# Estimates from a network trained on simulations

We ran ML-r2SCAN on melt-quenched amorphous hafnium boron tin oxide (B/(Hf+B+Sn) = 0.41, Sn/(Hf+B+Sn) = 0.16) (remark: a learned potential made the glass) and found that its static dielectric constant is 11.8. When melt-quenched amorphous S-Sb-Mg (16 at.% Sb and 11 at.% Mg, balance S) is calculated with ML-r2SCAN (remark: a learned potential made the glass), the static dielectric constant is 11.2. When amorphous Co49La42Ba9 oxide is calculated with ML-r2SCAN (remark: a learned potential made the glass), the static dielectric constant is 18.6. When melt-quenched amorphous S-Ta (34 at.% Ta, balance S) is calculated with ML-r2SCAN (remark: a learned potential made the glass), the static dielectric constant is 16.2. We ran ML-r2SCAN on amorphous Fe65Si15Zr10La10 oxide (remark: a learned potential made the glass) and found that its static dielectric constant is 14.9. We ran ML-r2SCAN on amorphous Ta96Ti4 oxide (remark: a learned potential made the glass) and found that its static dielectric constant is 19.6. We ran ML-r2SCAN on melt-quenched amorphous AlSiHfON (29.62 at.% Al, 12.45 at.% Si, 0.86 at.% Hf, 29.11 at.% O and 27.96 at.% N) (remark: a learned potential made the glass) and found that its static dielectric constant is 9.2. We ran ML-r2SCAN on melt-quenched amorphous tantalum zirconium strontium germanium oxide (Zr/(Ta+Zr+Sr+Ge) = 0.25, Sr/(Ta+Zr+Sr+Ge) = 0.23, Ge/(Ta+Zr+Sr+Ge) = 0.08) (remark: a learned potential made the glass) and found that its static dielectric constant is 16.8. When amorphous B40Al41Si19 oxide is calculated with ML-r2SCAN (remark: a learned potential made the glass), the static dielectric constant is 5.15. We ran ML-r2SCAN on amorphous As oxynitride with 25% N (remark: a learned potential made the glass) and found that its static dielectric constant is 10.6. We ran ML-r2SCAN on amorphous Fe59B34P7 oxynitride with 23% N (remark: a learned potential made the glass) and found that its static dielectric constant is 10.2. When melt-quenched amorphous tin germanium zinc titanium oxide (Ge/(Sn+Ge+Zn+Ti) = 0.15, Zn/(Sn+Ge+Zn+Ti) = 0.11, Ti/(Sn+Ge+Zn+Ti) = 0.03) is calculated with ML-r2SCAN (remark: a learned potential made the glass), the static dielectric constant is 14.1. When melt-quenched amorphous hafnium indium zinc oxide (In/(Hf+In+Zn) = 0.43, Zn/(Hf+In+Zn) = 0.14) is calculated with ML-r2SCAN (remark: a learned potential made the glass), the static dielectric constant is 17.6. We ran ML-r2SCAN on amorphous Si58N42 at 2.550 g/cm³ (remark: a learned potential made the glass) and found that its static dielectric constant is 11.2. When melt-quenched amorphous hafnium boron lanthanum oxide (Hf0.81B0.1La0.09O1.905) is calculated with ML-r2SCAN (remark: a learned potential made the glass), the static dielectric constant is 18.4. We ran ML-r2SCAN on melt-quenched amorphous indium tantalum silicon oxide (In/(In+Ta+Si) = 0.37, Si/(In+Ta+Si) = 0.25) (remark: a learned potential made the glass) and found that its static dielectric constant is 12.9. We ran ML-r2SCAN on melt-quenched amorphous SiBaON (32.3 at.% Si, 10.8 at.% Ba, 19.9 at.% O and 37 at.% N) (remark: a learned potential made the glass) and found that its static dielectric constant is 10.2. When melt-quenched amorphous Si-W-N-O (23 at.% W, 10 at.% N and 4 at.% O, balance Si, 2.283 g/cc) is calculated with ML-r2SCAN (remark: a learned potential made the glass), the static dielectric constant is 16.8. When melt-quenched amorphous HfYSiON (34.27 at.% Hf, 3.05 at.% Y, 0.76 at.% Si, 36.54 at.% O and 25.39 at.% N) is calculated with ML-r2SCAN (remark: a learned potential made the glass), the static dielectric constant is 23.4. When melt-quenched amorphous lanthanum yttrium silicon oxide (Y/(La+Y+Si) = 0.28, Si/(La+Y+Si) = 0.25) is calculated with ML-r2SCAN (remark: a learned potential made the glass), the static dielectric constant is 18.3. When amorphous Hf79Al21 oxynitride with 12% N is calculated with ML-r2SCAN (remark: a learned potential made the glass), the static dielectric constant is 18.5. When amorphous Ti82Al9Nb5Bi4 oxide is calculated with ML-r2SCAN (remark: a learned potential made the glass), the static dielectric constant is 29.2. When melt-quenched amorphous ZrAlON (35.1 at.% Zr, 1.8 at.% Al, 43.5 at.% O and 19.6 at.% N) is calculated with ML-r2SCAN (remark: a learned potential made the glass), the static dielectric constant is 27.2. We ran ML-r2SCAN on melt-quenched amorphous niobium lanthanum titanium oxide (La/(Nb+La+Ti) = 0.39, Ti/(Nb+La+Ti) = 0.15) (remark: a learned potential made the glass) and found that its static dielectric constant is 23.5.